At the ML-DFT (r2SCAN) level, B1 Cu1 Er1 Rh2 (No. 123) shows an Im ε_inter at ħω = 1.25 eV of 14.3.
At the ML-DFT (r2SCAN) level, Ag2 Ba1 Ca4 Rh1 Sr3 (No. 139) shows an Im ε_inter at ħω = 1.25 eV of 19.7.
According to ML-DFT (r2SCAN), Ca11Al14Ga3Pd36 (I4/mmm) has an Im ε_inter at ħω = 1.25 eV of 25.3.
At the ML-DFT (r2SCAN) level, VCu5P (P4/mmm) shows an Im ε_inter at ħω = 1.25 eV of 29.7.
At the ML-DFT (r2SCAN) level, Ba1 Si2 Y1 (No. 123) shows an Im ε_inter at ħω = 1.25 eV of 15.1.
According to ML-DFT (r2SCAN), Cu1 Si4 Zr4 (No. 119) has an Im ε_inter at ħω = 1.25 eV of 24.9.
According to ML-DFT (r2SCAN), Hf1 Rh1 V1 W1 (No. 99) has an Im ε_inter at ħω = 1.25 eV of 46.6.
At the ML-DFT (r2SCAN) level, Pt4 Zn1 Zr1 (No. 216) shows an Im ε_inter at ħω = 1.25 eV of 29.9.